These calculated values have been blurred a little, so none is exact

crystal & system & functional & migration barrier (along [0 0 1]) [eV] \\
\hline
HfSiO4 & Ga in interstitial configuration in the +3 charge state, zircon-type & approximate HSE06 & 0.21 \\